# Estimates from a network trained on simulations for materials that may not exist (not simulated directly)

With an ML model of a dielectric-dependent hybrid+SOC, we obtain for β-Al1.5In0.5O3/β-AlIn0.5Ga0.5O3 on β-Al0.5Sc0.25Lu1.25O3(010) (remark: this method failed a lab check) a CBM of β-AlIn0.5Ga0.5O3 relative to β-Al1.5In0.5O3 of -0.80 eV.

With an ML model of a learned potential, we obtain for amorphous Sb15Ge17Se68 a volumetric mass density of 4.45 g cm⁻³.

With ML-r2SCAN+rVV10, we obtain for AgZnGaSe3 (110) [I-42d] a surface energy per unit area of 0.49 J m⁻².

With ML-HSE06, we obtain for Mg-Ga-Ti-O glass (cation ratio Mg:Ga:Ti = 48:45:7) (remark: a learned potential made the glass) an estimated bandgap energy with band tails included of 4.34 eV.

With ML-r2SCAN, we obtain for HoCu4Sb2 [P42/mnm] a bulk modulus B_0 of 103 GPa.

Calculations on the ScGe/AlP(001) contact with ML-r2SCAN with HSE06 band edges (remark: this method failed a lab check) yield an n-type barrier height of 0.33 eV.

Calculations on Sb(0001)/single-layer MoTe2 with ML-r2SCAN+rVV10 yield an unrelaxed W_sep of 0.27 J m⁻².

Calculations on B-Zn-O glass (cation ratio B:Zn = 63:37) with ML-r2SCAN+rVV10 (remark: a learned potential made the glass) yield a formation energy per atom of -2.22 eV per atom.

With ML-r2SCAN+rVV10, we obtain for Y(0001) on top of Y-terminated YB2(0001) (aluminium diboride type) (remark: this method failed a lab check) an interface separation energy of 2.30 J m⁻².

Calculations on trigonal Si3N4(10-10)/SrWO4(101) with ML-r2SCAN+rVV10 (remark: this method failed a lab check) yield a work of separation per unit area of 1.81 J m⁻².

With ML-r2SCAN, we obtain for Zr-Sn-Zn-Ga-O glass (cation ratio Zr:Sn:Zn:Ga = 41:28:19:12) (remark: a learned potential made the glass) an ε(0) of 17.6.

With ML-r2SCAN+rVV10, we obtain for K(110) on top of Ta2O5(111) (B-type pentoxide type) (remark: this method failed a lab check) an interface separation energy of 0.87 J m⁻².